ML estimates for known or invented materials (not first-principles results):

- Al2Zn7Ga2B2Pd2 [P4/mmm, No. 123]: ML-DFT (r2SCAN) B 109 GPa
- HfPdZrCu [I-4m2, No. 119]: ML-DFT (r2SCAN) interband part of Im ε(ω) at a photon energy of 3 eV 9.3